About these data: all values are estimated by a machine-learned model of the named method and are neither calculated nor measured. Some random noise has been added.

The binding energy (positive if they attract) (between neutral defects) that ML-estimated hybrid DFT (HSE06) assigns to interstitial Au next to interstitial C in zinc-blende GaP (F-43m) is about 1.3 eV.
[ML-estimated hybrid DFT (HSE06)] The binding energy of the complex (energy cost of separating the pair) for neutral defects for v_O–Zr_Sn in α-stannous oxide (P4/nmm) is -0.1 eV.
The ML-estimated hybrid DFT (HSE06) result for the binding energy (positive if they attract) (between neutral defects) of the Hf(Be)–F(i) pair in wurtzite beryllia is 7.7 eV.
For the binding energy (neutral pair from neutral constituents, > 0 is attractive) of boron-site vanadium adjacent to interstitial niobium in hexagonal BN, ML-estimated hybrid DFT (HSE06) yields 2.18 eV.
Result for an adsorbed oxygen atom and the Se_Mo substitutional defect side by side in MoTe2 monolayer, ML-estimated hybrid DFT (HSE06) level, pair binding strength (energy by which the neutral pair lies below its separate neutral constituents): about 0.4 eV.
Entry for a vacancy of Sn next to Mn on Sn's site in alpha-SnO (P4/nmm): ML-estimated hybrid DFT (HSE06) binding energy for neutral pair from neutral constituents (energy cost of separating the pair) = 0.95 eV.
For a defect pair of Zn in an interstitial position and Re substituting for B (Zn<sub>i</sub>–Re<sub>B</sub>) in h-boron nitride, the binding energy (positive if they attract) (between neutral defects) at the ML-estimated hybrid DFT (HSE06) level of theory is 3.2 eV.
With ML-estimated hybrid DFT (HSE06), the pairing energy for neutral defects (energy released on pairing) for the Au_Si–Na_Hf complex in HfSiO₄ (I4₁/amd) is 0.91 eV.
The ML-estimated hybrid DFT (HSE06) number for the complex binding energy (neutral pair from neutral constituents, energy released on pairing) of a pair made of interstitial Al and interstitial Ru (Al$_{\mathrm{i}}$–Ru$_{\mathrm{i}}$) in zinc oxide is 1.29 eV.
For substitutional Y on the Ge site paired with Mo in an interstitial position in α-quartz germanium oxide (P3_121), the ML-estimated hybrid DFT (HSE06) E_b for neutral defects (positive means attraction) is 6.03 eV.
Result for the complex formed by the O vacancy and Bi replacing Zr in monoclinic ZrO2 (P21/c), ML-estimated hybrid DFT (HSE06) level, binding energy (positive if they attract) (between neutral defects): 2.0 eV.
In ML-estimated hybrid DFT (HSE06), the binding energy (positive if they attract) (between neutral defects) associated with a W–Ag defect pair (WC–AgC) in cubic diamond (carbon) is 0.6 eV.
Property: binding energy (neutral defects, positive means attraction); system: the boron–nitrogen complex (BGa–NSb) in GaSb; ML-estimated hybrid DFT (HSE06) value: 0.3 eV.
